# Approximate values from a learned model for known or invented materials (not first-principles results)

Ga5Bi5Se10S3 (P4mm, tetragonal) by ML-DFT-r2SCAN => electronic permittivity by r2SCAN 10
NaSbSe2 (C2/c, monoclinic) by ML-DFT-r2SCAN => electronic permittivity 9
A-site-ordered perovskite NdCu3Fe4O12 by ML-r2SCAN+U and HSE06 => electronic permittivity 7.6
ZnCd3Se4O12 (P1, triclinic) by ML-DFT-r2SCAN => electronic permittivity 3.5